Calculated results with some random noise added

When the C–In complex (C_O–In_Hf) in m-hafnia is calculated with approximate HSE06, the transition level above valence band (0/-3) is 3.22 eV.